# ML estimates for real and hypothetical materials (not calculations)

## Cd6Ca6As4P2Se3 (R-3m, rhombohedral)
ML-HSE results
total (electronic + ionic) dielectric constant: 17.2

## Ta2RaN4 (Cc, monoclinic)
ML-r²SCAN results
total (electronic + ionic) dielectric constant: 12.4